These calculated values have been blurred a little, so none is exact

compound, symmetry, system, theory, remark, result
θ-Al2O3, -, 1NN complex of substitutional N on the O site with Ga occupying one Al site, approximate HSE06, -, neutral complex dissociation energy 0.39 eV
β-Ga2O3, C2/m, F atom occupying an O site next to a H atom at an interstitial site, approximate HSE06, -, binding energy (positive if they attract) (F_O(+1) + H_i(+1) + 2 e⁻ → F_O–H_i(0)) 0.5 eV
ZnSe, F-43m, "migration of interstitial C, zinc-blende, charge +2", approximate r2SCAN, -, migration energy (in all three dimensions) 0.56 eV
β-Si3N4, -, B_Si-Si_N pair, approximate HSE06, B_Si–Si_N can rearrange into a lower defect, transition level above valence band (+2/+1) 2.02 eV
wurtzite ZnO, -, 1NN complex of Cu on the Zn sublattice with S at a site normally held by O, approximate HSE06, Cu_Zn–S_O can rearrange into a lower defect, pair binding energy (Cu_Zn(+1) + S_O(0) + h⁺ → Cu_Zn–S_O(+2)) 1.02 eV
cubic Y2O3, -, 1NN complex of a single Ge atom replacing Y with the F-on-O substitution, approximate HSE06, -, charge-neutral pair binding energy 3.15 eV
"hafnon, HfSiO4", -, silicon replacing a hafnium atom paired with titanium in place of one hafnium atom, approximate HSE06, -, -1/-2 ionization level above the VBM 5.14 eV
LiTaO3, R3c, "molybdenum migration by the interstitial mechanism, rhombohedral, charge +6", approximate r2SCAN, "In r2SCAN the search met a form with two or more host atoms on other elements' sites, 2.7 eV under the path's top; The lowest form's or the saddle's largest moves, in the smaller cell and then in HSE06, add up to over 0.8 Å, so HSE06's value is less sure", diffusion barrier (within the (0 0 1) plane) 4.12 eV
rock-salt MgO, -, Mg vacancy, approximate HSE06, -, E(-1/-2) − E_VBM 1.3 eV
cubic BN, -, O occupying one N site with an interstitial H atom as its nearest neighbour, approximate HSE06, -, transition level for +2/0 relative to the VBM 2.51 eV
bixbyite In2O3, -, Si on In moving with a neighbouring V_In carrying total charge -2, approximate r2SCAN, -, energy barrier for diffusion (excluding formation) (in all three dimensions) 2.58 eV
C, Fd-3m, As_C-N_C complex, approximate HSE06, -, +1/0 level relative to the VBM 2.96 eV
tetragonal GeO2, -, V_Ge-V_O complex, approximate HSE06, v_Ge–v_O can rearrange into a lower defect, E(-1/-2) − E_VBM 2.05 eV
tungstenite (WS2), P63/mmc, complex of nitrogen in place of one sulfur atom and a sulfur vacancy, approximate HSE06, -, binding energy (positive if they attract) (between neutral defects) 0.32 eV
Si, Fd-3m, "Cr in interstitial configuration carrying total charge +1, diamond-cubic, unpaired electrons: 5", approximate r2SCAN, -, activation energy for migration (in all three dimensions) 0.37 eV
HfZrO4, Pc, "N on O's site next to W on Hf's site, an ordered alloy", approximate HSE06, a level of N_O–W_Hf may be missing, energy of the -1/-3 transition below the conduction band bottom 0.72 eV